Rough figures, taken from calculations and perturbed at random.

Our approximate DFT-r2SCAN estimate of the migration barrier (in all three dimensions) for Au hopping between interstitial positions in zinc-blende GaP (q = +1) is about 0.27 eV.
Entry for F migration by the vacancy mechanism in ZrN (Fm-3m, rock-salt, on N's site, paired with a vacancy of N): approximate DFT-r2SCAN migration barrier (in all three dimensions) = about 2.6 eV.
Here the migration barrier (along [1 -1 -1]) for diffusion of Hf-site Si via Hf vacancies in monoclinic HfO2 (q = -4) is given by approximate DFT-r2SCAN as about 4.54 eV.
Checked the approximate DFT-r2SCAN migration barrier (in all three dimensions) for P hopping between interstitial positions in rutile GeO2 (q = +3) and got 2.83 eV.
For the migration barrier (in all three dimensions) of diffusion of Au-site In via Au vacancies in fcc Au, approximate DFT-r2SCAN yields about 0.6 eV.
